Estimates, from a fitted model

# ML-estimated band gap [electron-volts]; ML-estimated bulk modulus [gigapascals]; ML-estimated high-frequency dielectric constant
In0.1Dy1.9S3 (No. 62) is 2.6 85 7.0
Cs2SnI0.2Cl5.8 (No. 225) is 4.1 10.2 2.77
Sc2ZnHC3N7 is 3.7 73 3.98
P2S2O9 is 6.0 24.1 2.77
CsBiSe3O8 is 3.5 26.2 3.86
Cs1.98Rb0.02Te is 3.4 10.9 3.99
Cs3Sb0.99Bi1.01Br9 is 2.4 14.0 4.42
Er6Cs3H12S4Br is 3.0 40.1 4.63